Output of a DFT surrogate for real and hypothetical materials (not simulated directly)

ML-r2SCAN run on cubic Pb2Sn2O7 [Fd-3m, No. 227] finished: ε2^inter(2 eV) = 1.22